Rough figures, taken from calculations and perturbed at random

Compound  Space group  System  Theory  Remark  Result
wurtzite GaN  -  nearest-neighbour configuration of a single P atom replacing N and a vacant N site  approximate HSE06  -  pair binding energy at total charge -1 1.22 eV
alpha-quartz SiO2  P3221  Ga on the Si sublattice with Al on the Si sublattice as its nearest neighbour  approximate HSE06  the host may rearrange around Al_Si–Ga_Si(+1)  binding energy of the complex formed via Al_Si(+1) + Ga_Si(0) → Al_Si–Ga_Si(+1) 0.53 eV
crystalline InGaZnO4, with Ga and Zn ordered in rows  -  W_In substitutional defect as a nearest neighbour of the Hf_In substitutional defect  approximate HSE06  Hf_In–W_In(+4) may not be converged; W_In(+3) may not be converged  binding energy for Hf_In(+1) + W_In(+3) → Hf_In–W_In(+4) -0.58 eV
HfZrO4  Pc  C substituting for O immediately neighbouring Al substituting for Hf, an ordered alloy  approximate HSE06  the host may rearrange around Al_Hf–C_O(+5); Al_Hf–C_O(+5) may not be converged  E_C − ε(+5/+3) 3.2 eV
beta-Ga2O3  C2/m  Ge-on-Ga substitution immediately neighbouring Zn substituting for Ga  approximate HSE06  -  binding energy (positive if they attract) (between neutral defects) 3.68 eV
monoclinic HfO2  -  complex of La replacing a Hf atom and Sn at a Hf site  approximate HSE06  the host may rearrange around La_Hf–Sn_Hf(+1)  ε(+2/+1) above the valence band maximum -0.29 eV
4H-SiC  P63mc, #186  interstitial fluorine neighboring vanadium on the silicon site  approximate HSE06 hybrid DFT  -  ε(0/+) − Ev 0.8 eV
tetragonal SrTiO3  I4/mcm  La_Sr-V_O pair  approximate HSE06  sensitive to the host's soft mode; the perfect host can distort, which the reference lacks  binding energy when E_F lies at the conduction band's bottom 0.06 eV
zinc-blende ZnTe  -  Al replacing a Zn atom  approximate HSE06  at or just beyond a band edge in HSE06  transition level above valence band (+1/-1) 2.41 eV
wurtzite AlN  P63mc  empty Al lattice site with one Be atom in place of a host Al atom as its nearest neighbour  approximate HSE06  Be_Al–v_Al can rearrange into a lower defect  -1/-2 thermodynamic level (from VBM) 2.2 eV
cubic Y2O3  -  1NN complex of the Ge_Y substitutional defect with substitutional N on the O site  approximate HSE06  -  pair binding energy at total charge +4 1.37 eV
CaF2  Fm-3m  La_Ca-O_F pair  approximate HSE06  the host may rearrange around La_Ca–O_F(+2)  position of the +2/+1 level above the VBM 1.37 eV
monoclinic ZrO2  P21/c  substitutional N on the O site next to a single F interstitial  approximate HSE06  N_O–F_i(+6) can rearrange into a lower defect; the host may rearrange around N_O–F_i(+6); N_O–F_i(+6) may not be converged; N_O–F_i(+4) can rearrange into a lower defect; the host may rearrange around N_O–F_i(+4); N_O–F_i can rearrange into a lower defect  E(+6/+4) − E_VBM 0.52 eV
hexagonal La2O3  -  interstitial O atom and the H interstitial on neighbouring sites  approximate HSE06  -  energy of the +1/-1 transition above the valence band top 1.76 eV
zinc-blende ZnS  -  Se on the S site paired with a S vacancy, q = +2  approximate r2SCAN  -  kinetic barrier to long-range diffusion (in all three dimensions) 1.85 eV
Al  -  interstitially diffusing H, fcc  approximate r2SCAN  -  long-range migration barrier (in all three dimensions) 0.15 eV
Al2O3  R-3c  interstitial Hf, q = +4, corundum  approximate r2SCAN  1 of the search's elastic bands or relaxations gave no result, which could hide a lower path  kinetic barrier to long-range diffusion (in all three dimensions) 4.54 eV
β-Si3N4  P63/m  complex of Ge substituting for Si and interstitial H  approximate HSE06  -  binding energy for all-neutral constituents 0.51 eV
diamond cubic Si  Fd-3m  nearest-neighbor pair of a Se_Si substitution and Ge in place of one Si atom  approximate HSE06  -  binding energy (positive if they attract) (Ge_Si(0) + Se_Si(0) → Ge_Si–Se_Si(0)) 0.15 eV
Ru  P63/mmc  Pd migration by the vacancy mechanism, hcp, on Ru's site, paired with a vacancy of Ru  approximate r2SCAN  -  rate-limiting migration barrier (in all three dimensions) 2.43 eV
diamond  -  C monovacancy directly beside substitutional P on the C site  approximate HSE06  -  binding energy associated with P_C(+1) + v_C(-1) → P_C–v_C(0) 5.41 eV
B3 AlAs  -  C substituting for As and one O atom in place of a host As atom on neighbouring sites  approximate HSE06  -  ε(0/-2) − E_V 1.66 eV
bixbyite In2O3  -  Zn at an In site next to Zn substituting for In  approximate HSE06  the host may rearrange around Zn_In–Zn_In(+1); the host may rearrange around Zn_In(+1)  binding energy associated with Zn_In(0) + Zn_In(+1) → Zn_In–Zn_In(+1) 1.5 eV